Li2TlInS4 in I-4, (110) surface; ML-DFT (r2SCAN); ionization potential: 6.32 eV
Cs2K3Ga10Sb10 in C2/m; ML-r2SCAN+rVV10; energy of formation: -0.37 eV per atom
yttrium zinc oxide YZn2O4 in C2/c, monoclinic; ML-DFT (r2SCAN); mean electron mass: 1.84 electron masses
CsNaPbCl6 in P312; ML-r2SCAN+rVV10; hole mass: 16.5 m_e